Formula, Symmetry, System, Theory, E_form [eV]
La4Fe4As3PN2, C2/m, "neutral V_N defect, N-rich", ML-r²SCAN, 2.77
ScZr2NbC4, R-3m, "neutral C vacancy, C-rich", ML-r²SCAN, 0.31
Ca-Y-Pt compound CaYPt10, Pmmm, "neutral V_Ca defect, Ca-rich", ML-r²SCAN, 4.81
GeS4, I-4c2, "neutral V_S defect, S-rich", ML-HSE06+D3, 0.71
cesium platinum hydride (Cs4PtH6), Im-3m, "neutral V_H defect, H-rich", ML-r2SCAN+rVV10, 1.05
Ca-Rh-Ag compound Ca4RhAg, C2/c, "neutral V_Ca defect, Ca-rich", ML-r²SCAN, 1.44
Sc2Tc3SN5, Fd-3m, "neutral V_S defect, S-rich", ML-r²SCAN, 2.61
Au2InGa, P21/m, "neutral In vacancy, In-rich", ML-r²SCAN, 1.03
strontium aluminum boride (SrAl3B), P-1, "neutral V_Al defect, Al-rich", ML-r²SCAN, 1.36
lithium lutetium hafnium nitride (Li4LuHf2N5), P2_1/c, "neutral V_N defect, N-rich", ML-r²SCAN, 4.38
LaAuIn5, P4/mmm, "neutral La vacancy, La-rich", ML-r²SCAN, 2.65
Sc-Mg-Cu-Zn compound ScMgCuZn, F-43m, "neutral V_Zn defect, Zn-rich", ML-r²SCAN, 1.21
mercury iron molybdenum oxide (HgFeMoO4), I-4m2, "neutral V_O defect, O-rich", ML-r2SCAN+U, 4.05
lanthanum nitride (LaN), P6_3/mmc, "neutral V_N defect, N-rich", ML-r²SCAN, 2.81
rubidium yttrium plutonium sulfide (Rb2YPuS4), P2/m, "neutral V_S defect, S-rich", ML-r2SCAN+rVV10, 4.82
PbSn(PO4)2, P2_1/c, "neutral V_Sn defect, Sn-rich", ML-r²SCAN, 11.30
mercury tungsten molybdenum oxide (Hg2WMoO8), Pc, "neutral V_O defect, O-rich", ML-r²SCAN, 2.32
lanthanum gallium germanide (La6GaGe2), Immm, "neutral V_La defect, La-rich", ML-r²SCAN, 1.35
Ca-Zn compound CaZn5, Cmcm, "neutral V_Ca defect, Ca-rich", ML-r²SCAN, 2.64
scandium oxide (Sc2O3), C2/m, "neutral V_O defect, O-rich", ML-r²SCAN, 6.63
Ag2CdGeTe3S, Cm, "neutral V_S defect, S-rich", ML-r2SCAN+rVV10, 1.91
barium strontium tin oxide (BaSr2Sn3O9), C2, "neutral V_O defect, O-rich", ML-r²SCAN, 4.27
Au-Mo compound Au7Mo, Pmmm, "neutral V_Au defect, Au-rich", ML-r²SCAN, 0.39
Y4AlAt5, C2/m, "neutral V_At defect, At-rich", ML-r2SCAN+rVV10, 2.86